# Predictions of a model fitted to DFT for known or invented materials

BiSb7O19 (010) (Pc, monoclinic), from the bulk band edges by ML-DFT-r2SCAN => ionization potential 8.23 eV
TiVAu (21-30) (P-62m, hexagonal) by ML-DFT-r2SCAN => adsorption energy of N by r2SCAN -2.84 eV
olivine-type Mg2SiSe4, interstitial Se (Se_i) by ML-r²SCAN with HSE06 band edges (remark: further charges may be stable) => transition level above valence band (+1/0) 0.58 eV
HfTiW (Imma, orthorhombic) by ML-DFT-r2SCAN => formation energy 0.01 eV per atom
EuCuF4 (I4/mcm, tetragonal), Cu and Eu on each other's sites, charge: 0 by ML-DFT-r2SCAN => energy to exchange two nearby atoms 2.02 eV
LaSe2 (R3) by ML-r²SCAN+rVV10 => shear modulus 28.6 GPa
Cs2CrF5 (C2/c) by ML-DFT-r2SCAN => hole mass 48 m_e
Ba3Zn2In2 (Pmmn, orthorhombic) by ML-DFT-r2SCAN => plasma frequency 2.04 eV
Ti4TaFe5 (105) (P4/mmm, tetragonal) by ML-DFT-r2SCAN => surface energy 2.56 J/m²
Fm-3m Co(111) on P-3m1 CaZn2P2(0001) by ML-r²SCAN+rVV10 (remark: this method failed a lab check) => work of separation 2.00 J/m²
amorphous NTaO5 on InP by ML-r²SCAN with hybrid band edges (remark: a learned potential made the glass; this method failed a lab check) => electron barrier 1.70 eV
β-(AlxGa1−x)2O3 (x = 0.375)/β-Al0.25In0.25Ga1.5O3 on a (001) β-Al1.25In0.5Ga0.25O3 substrate by an ML model of a dielectric-dependent hybrid + SOC (remark: this method failed a lab check) => hole barrier from the first layer into the second -0.04 eV
Nb (Im-3m), dilute Ba solute by ML-DFT-r2SCAN => heat of solution from its element 4.02 eV
Y3Ag3TiSe8 (R-3m) by ML-DFT-HSE06 => predicted band gap 1.36 eV
BeGa on amorphous HfSiO4 by ML-DFT-r2SCAN (remark: a learned potential made the glass) => unrelaxed work of separation 1.23 J/m²
Rb2Y2USnS9 (I222) by ML-HSE06+D3 => predicted band gap 2.03 eV
Ti3WS6 (R-3, rhombohedral) by ML-DFT-r2SCAN => bulk modulus 87 GPa
ZnVO3 (11-20) (R3, rhombohedral) by ML-DFT-r2SCAN => ionization potential 5.19 eV
Hg0.3125Zn0.6875S0.125Se0.875/AlAs0.125P0.25Sb0.625 on a (001) InAs0.5P0.5 substrate by ML-HSE06 + SOC (remark: this method failed a lab check) => electron barrier from the first layer into the second 0.88 eV
Ba2SrIrO6 (C2/m, monoclinic), Ba and Sr on each other's sites, charge: 0 by ML-DFT-r2SCAN => energy to exchange two nearby atoms 1.49 eV
Li3Ag3OTe2F12 (P4/n, tetragonal) by ML-r²SCANh => electronic permittivity 2.57
CaAgRh (Immm) by ML-DFT-r2SCAN => plasma frequency 4.15 eV
Mg2SeS (I-43m), temperature: 300 by ML-r²SCAN+rVV10 => mean lattice thermal conductivity with one isotope of each element at 300 K by the Boltzmann equation in r2SCAN 17.2 W/(m K)
ScRh contact on GaN(000-1) by ML-DFT-r2SCAN => interface energy 1.29 J/m²
HfTh3Ta4Co6Ni2 (R3m, rhombohedral) by ML-DFT-r2SCAN => plasma frequency 2.50 eV
amorphous Si53Lu40Fe7 oxynitride with 31% N by ML-r²SCAN+rVV10 (remark: a learned potential made the glass) => density 5.71 g/cm³
TiCrP (Pnma, orthorhombic), V_Cr migration, path: the easiest by ML-r²SCAN on a learned potential's paths => migration barrier 2.03 eV
amorphous Ta47Mg32Zr21 oxide by ML-DFT-r2SCAN (remark: a learned potential made the glass) => static dielectric constant 17.9
LaAlTe3 (Ama2, orthorhombic) by ML-r²SCAN+rVV10 (remark: without LO-TO splitting) => highest zone-center phonon frequency 340 cm⁻¹
BaHf0.75Ge0.25O3/Ba0.5Sr0.5Sn0.25Ti0.75O3 on PrScO3(001) by an ML model of a dielectric-dependent hybrid + SOC (remark: this method failed a lab check) => hole barrier from the first layer into the second -0.43 eV
Fe2Ir2O7 (Fd-3m), neutral Fe vacancy, Fe-rich by ML-DFT-r2SCAN => formation energy 3.52 eV
ZnInSbSe (Pca2_1, orthorhombic), neutral vacancy on the Se sublattice (VSe), Se-rich regime by ML-r²SCAN+rVV10 => formation energy 3.20 eV